We used a machine-learned model to estimate what the named method would give for every value below; these are not calculations or measurements. Some random noise has been added.

The ML-r2SCAN number for the relaxed film-substrate work of separation of a film of osmium(0001) on molybdenum mononitride (10-10) with an amount of nitrogen equivalent to 1/4 ML at the interface (remark: not checked against measurements) is 2.0 J m⁻².
ML-HSE06 binding energy Eb for neutral pair from neutral constituents (positive means attraction) for the (Fe_Si–Te_Si) defect complex in diamond cubic silicon (Fd3̄m): 2.63 eV.
The table lists the ML-HSE06 binding energy of the complex (neutral defects, energy cost of separating the pair) for a H–Au defect pair (H_Sb–Auᵢ) in zinc-blende gallium antimonide (F-43m) as about 2.7 eV.
For the trap binding energy (last interstitial only, all species neutral, positive if trapped) for the complex formed when zinc at an interstitial site joins a vacancy whose nearest neighbours include two Ga in Si, the ML-HSE06 value is 3.9 eV.
The ML-HSE06 result for the pair binding energy (energy cost of separating the pair) for neutral pair from neutral constituents of interstitial carbon next to molybdenum on the silicon site in 4H-carborundum is about 2.2 eV.
The short answer is that the ML-HSE06 binding energy (drop in energy from two distant neutral defects to one neutral pair) for a vacancy on the S sublattice directly beside an extra hydrogen atom on the monolayer in monolayer tungsten disulfide is about 3.0 eV.
The ML-r2SCAN prediction for the interface segregation energy of an interstitial hydrogen atom at the interface of lanthanum monogermanide (relaxed from COD 7222537) on silicon(100) (remark: an idealized interface) is about -2.40 eV.
The interface segregation energy (lowest-energy interface site minus semiconductor bulk site) for the nitrogen interstitial at the interface of YGe on SiGe(100) (remark: an idealized interface), according to ML-r2SCAN, is -2.7 eV.
For platinum(001)/lanthanum oxyorthosilicate (100) with an amount of fluorine equivalent to 1/4 ML between film and substrate (remark: not checked against measurements), the ML-r2SCAN relaxed work of separation (cost per unit area of detaching the film, with the impurity on the more favourable face) is 0.8 J m⁻².
The table lists the ML-HSE06 overall cluster binding energy (all species neutral, positive when more stable than the fully separated parts) for a vacant site bordered by three Sn in substitutional positions in silicon as 2.9 eV.
With exchange and correlation described by ML-r2SCAN, the segregation energy (final minus initial energy as the dopant leaves the semiconductor interior for the best interface site) for a single boron atom replacing Si placed at the indium-on-silicon(110) interface (remark: an idealized interface) is -0.65 eV.
In ML-r2SCAN, the minimum segregation energy (interface minus semiconductor interior, at the most favourable site) associated with an extra fluorine atom between lattice sites placed at the dinickel phosphide-on-germanium(111) interface (remark: an idealized interface) is -1.3 eV.
The value we adopt for the ML-r2SCAN interface segregation energy (lowest-energy interface site minus semiconductor bulk site) of the zinc-on-Si substitution placed at the yttrium (hcp)-on-SiGe(100) interface (remark: an idealized interface) is about -1.8 eV.
For Cr on Ge's site next to Ni on Ge's site in zinc-blende SiGe (F-43m, an ordered alloy), we find the ML-HSE06 association energy (energy released on pairing) for neutral defects to be 0.3 eV.
